Surrogate-model predictions

surrogate r2SCAN+rVV10 run on CaCu5-type ThIr5(10-10)/TaN(10-10) (P-62m) interface finished: work of separation = 4.8 J m-2